A fitted model's guesses for known or invented materials:

When amorphous FeSrZrSi (atomic ratio Fe:Sr:Zr:Si = 73:10:5:12) is calculated with ML-DFT (r2SCAN) (remark: a learned potential made the glass), the formation energy is 0.03 eV/atom.

We ran ML-DFT (r2SCAN) on amorphous NiKFe (atomic ratio Ni:K:Fe = 63:19:18) (remark: a learned potential made the glass) and found that its formation energy is 0.20 eV/atom.

When amorphous Al–Si–Ba–O (22 at.% Al, 10.2 at.% Si, 7.1 at.% Ba and 60.6 at.% O) is calculated with ML-r²SCAN+rVV10 (remark: a learned potential made the glass), the formation energy is -3.20 eV/atom.

When amorphous Si77Y13Hf10 oxide is calculated with ML-r²SCAN+rVV10 (remark: a learned potential made the glass), the formation energy is -3.14 eV/atom.

When amorphous SnAsTeSe (atomic ratio Sn:As:Te:Se = 12:27:18:43) is calculated with ML-r²SCAN+rVV10 (remark: a learned potential made the glass), the formation energy is -0.07 eV/atom.

We ran ML-r²SCAN+rVV10 on amorphous N36As37H27 at 2.679 g/cm³ (remark: a learned potential made the glass) and found that its formation energy is -0.04 eV/atom.

We ran ML-r²SCAN+rVV10 on amorphous Te–Zr–O (18.7 at.% Te, 14.7 at.% Zr and 66.7 at.% O) (remark: a learned potential made the glass) and found that its formation energy is -2.20 eV/atom.

We ran ML-r²SCAN+rVV10 on amorphous AlB (atomic ratio Al:B = 83:17, 3.399 g/cc) (remark: a learned potential made the glass) and found that its formation energy is 0.22 eV/atom.